## As2 Hg1 S3 Se3 in P4/ncc
ML-DFT-HSE06 results
optical refractive index: 2.58

## Al3 N5 Si1 Zn1 in P2221
ML-r2SCAN, of the electrons alone, at long wavelengths results
optical refractive index: 2.11

## Ag2 As1 Au1 S4 in I-4
ML-DFT-HSE06 results
optical refractive index: 2.95

## Rb2BiPSe4 in P1
ML-r2SCAN and r2SCAN+rVV10 results
optical refractive index: 2.36